Estimated by a model fitted to DFT

{"compound": "film of Im-3m Fe(100) on R-3c Ga₂O₃(01-12)", "method": "surrogate r²SCAN+rVV10", "remark": "this method failed a lab check: work of separation", "interfacial work of separation [J m⁻²]": 1.9}
{"compound": "film of Cmc2₁ BaMgF₄(010) on P4mm BaTiO₃(100)", "method": "surrogate r²SCAN+rVV10", "interfacial work of separation [J m⁻²]": 1.2}
{"compound": "I41/amd TaBO4(110) on Pnma GeSe(100)", "method": "surrogate r²SCAN+rVV10", "interfacial work of separation [J m⁻²]": 0.2}
{"compound": "Pm-3n Nb3Au(100) on P4/nmm TmOI(001)", "method": "surrogate r²SCAN+rVV10", "remark": "this method failed a lab check: work of separation", "interfacial work of separation [J m⁻²]": 1}
{"compound": "film of Fm-3m Co₂FeAl(100) on I-42m Cu₂CdSiTe₄(001)", "method": "surrogate r²SCAN+rVV10", "remark": "this method failed a lab check: work of separation", "interfacial work of separation [J m⁻²]": 2.3}
{"compound": "film of P6₃/mmc Lu(10-11) on Fm-3m PaN(111)", "method": "surrogate r²SCAN+rVV10", "interfacial work of separation [J m⁻²]": 3.5}
{"compound": "film of I4/mmm Ca₄Bi₂O(001) on P4/mmm K₂PdCl₄(001)", "method": "surrogate r²SCAN+rVV10", "interfacial work of separation [J m⁻²]": 0.6}
{"compound": "Rh(111) on WB(112) (α-MoB structure)", "method": "surrogate r²SCAN+rVV10", "remark": "this method has passed no lab check, and failed one on pairs that react", "interfacial work of separation [J m⁻²]": 4.8}
{"compound": "film of Fm-3m ErAs(100) on Pa-3 RuS₂(100)", "method": "surrogate r²SCAN+rVV10", "remark": "this method failed a lab check: work of separation", "interfacial work of separation [J m⁻²]": 1.5}
{"compound": "Fd-3m Bi2Ru2O7(100) on Cmcm TiSi2(010)", "method": "surrogate r²SCAN+rVV10", "interfacial work of separation [J m⁻²]": 2.9}
{"compound": "P-3m1 Ba5Nb4O15(0001) on R-3m Ba3V2O8(0001)", "method": "surrogate r²SCAN+rVV10", "interfacial work of separation [J m⁻²]": 1.5}
{"compound": "ilmenite-type MgTiO₃(0001)/W(110) interface", "method": "surrogate r²SCAN+rVV10", "remark": "this method failed a lab check: a work of adhesion's change between two substrates", "interfacial work of separation [J m⁻²]": 1.4}